Properties predicted by machine learning for materials that may not exist (not simulated directly):

Crystal & Space group & Theory & F$_{vib}$ including zero-point energy at 600 K [meV/atom] \\
\hline
CrVIrO$_6$ & P4$_2$nm & ML-r²SCAN+U & -19 \\
Eu$_2$MgSi$_2$O$_7$ & R3 & ML-r²SCAN+U & -38 \\
Hf$_7$ScB$_5$ & Fmmm & ML-DFT-r2SCAN & -102 \\
NaCl & Fm-3m & ML-DFT-r2SCAN & -167 \\
CoFe$_2$F$_8$ & C2/m & ML-r²SCAN+U & -80 \\
TiV$_2$O$_7$ & Pmm2 & ML-DFT-r2SCAN & -39 \\
AuAlF8 & P-1 & ML-r²SCAN+rVV10 & -63 \\
RbLuO$_2$ & R-3m & ML-DFT-r2SCAN & -112 \\
MgCdSe2 & Pna21 & ML-r²SCAN+rVV10 & -182 \\
SiOSe & P2$_1$/c & ML-r²SCAN+rVV10 & -69 \\
AlMoO$_4$F & P2$_1$/c & ML-DFT-r2SCAN & -18 \\
Nd$_3$NiAlS$_7$ & P6$_3$ & ML-DFT-r2SCAN & -131 \\
MnNbO$_4$ & P2/c & ML-r²SCAN+U & -31 \\
Sr2IrTaO6 & Fm-3m & ML-DFT-r2SCAN & -71 \\
KBaGa$_5$O$_9$ & P2$_1$/c & ML-DFT-r2SCAN & -67 \\
PbCu(SeO$_4$)(OH)$_2$ & P2$_1$/m & ML-r²SCAN+rVV10 & -8 \\
Mn2GeS4 & Cmmm & ML-DFT-r2SCAN & -127 \\
BeSiN$_2$ & R-3m & ML-DFT-r2SCAN & 62 \\
SnGeMoO$_6$ & P-31c & ML-r²SCAN+U & -25 \\
PdGa & Pnma & ML-DFT-r2SCAN & -177 \\
YBi$_2$O$_4$I & P4/mmm & ML-DFT-r2SCAN & -117 \\
Co$_{10}$Sn$_3$O$_{16}$ & R-3m & ML-r²SCAN+U & -54 \\
RbBiSe$_2$ & R-3m & ML-r²SCAN+rVV10 & -244 \\
CaTb$_2$O$_4$ & Fd-3m & ML-DFT-r2SCAN & -76 \\
Ag$_2$Ni(ZrO$_3$)$_2$ & R-3 & ML-DFT-r2SCAN & -87 \\
AuInSe$_2$ & P-42$_1$m & ML-r²SCAN+rVV10 & -226 \\
Na$_4$FeCoAu$_2$O$_8$ & P2/c & ML-r²SCAN+U & -60 \\
Ca$_3$WO$_6$ & R-3 & ML-DFT-r2SCAN & -47 \\
Nb$_4$V$_2$Si$_5$ & Ibam & ML-DFT-r2SCAN & -81 \\
KAlF4 & P4/mmm & ML-DFT-r2SCAN & -71 \\
Sr$_2$Sc$_6$O$_{11}$ & Pnnm & ML-DFT-r2SCAN & -46 \\
CaSr$_3$Ge$_2$ & C2 & ML-DFT-r2SCAN & -219 \\